Surrogate-model predictions

Task: estimate the ML-r2SCAN+rVV10 result for WC-type MoP(10-11) with a tetragonal NbP(101) overlayer.
Answer: work of separation (WoS) 3.3 J/m^2

Q: What does ML-r2SCAN+rVV10 give for cubic AlSb(100) with an antifluorite Li2O(111) overlayer?
A: The work of separation (WoS) is 0.5 J/m^2.

Q: What does ML-r2SCAN+rVV10 give for orthorhombic CaBr2(010) with a tetragonal Mo5Si3(100) overlayer (remark: this method failed a lab check: work of separation)?
A: The work of separation (WoS) is 0.8 J/m^2.

Q: What does ML-r2SCAN+rVV10 give for Pm-3m LaSn3(110) on Pn-3m Ag2O(110) (remark: this method failed a lab check: work of separation)?
A: The work of separation (WoS) is 3.3 J/m^2.

Task: estimate the ML-r2SCAN+rVV10 result for orthorhombic SrSi6N8(010) with an orthorhombic CuTe(001) overlayer (remark: this method failed a lab check: work of separation).
Answer: work of separation (WoS) 0.3 J/m^2

Q: What does ML-r2SCAN+rVV10 give for cubic SrF2(111) with a tetragonal TiAl(001) overlayer (remark: this method failed a lab check: work of separation)?
A: The work of separation (WoS) is 0.7 J/m^2.

Q: What does ML-r2SCAN+rVV10 give for P21/c Pt5Se4(001) on P213 RhSi(111)?
A: The work of separation (WoS) is 2 J/m^2.

Q: What does ML-r2SCAN+rVV10 give for KCl(110) (rock salt type) with a Ca(111) overlayer (remark: this method failed a lab check: a work of adhesion's change between two substrates)?
A: The interfacial cleavage energy is 0.5 J/m^2.

Task: estimate the ML-r2SCAN+rVV10 result for cubic YZn(111) with a bcc Mo(100) overlayer.
Answer: work of separation (WoS) 3.5 J/m^2

Q: What does ML-r2SCAN+rVV10 give for hexagonal WS2(0001) with a monoclinic CaGa4O7(100) overlayer?
A: The work of separation (WoS) is 0.5 J/m^2.

Q: What does ML-r2SCAN+rVV10 give for TaN(10-10) (P-62m) with a cubic La(100) overlayer?
A: The work of separation (WoS) is 3.6 J/m^2.

Task: estimate the ML-r2SCAN+rVV10 result for orthorhombic Pd3Te2(110) with a cubic ZrN(100) overlayer.
Answer: work of separation (WoS) 1.9 J/m^2

Q: What does ML-r2SCAN+rVV10 give for P-3m1 SiTe2(0001) on I4/mmm HfH2(112)?
A: The work of separation (WoS) is 1.9 J/m^2.

Q: What does ML-r2SCAN+rVV10 give for TaN-terminated TaN(11−21) (ε-TaN structure) with a TiAl(101) overlayer (remark: this method has passed no lab check, and failed one on pairs that react)?
A: The interfacial cleavage energy is 3.2 J/m^2.

Q: What does ML-r2SCAN+rVV10 give for rhombohedral BaNiF6(11-20) with a trigonal Ag2F(01-11) overlayer (remark: this method failed a lab check: work of separation)?
A: The work of separation (WoS) is 1 J/m^2.

Q: What does ML-r2SCAN+rVV10 give for cubic Mo3Ge(111) with a hexagonal Tc(10-10) overlayer?
A: The work of separation (WoS) is 4.8 J/m^2.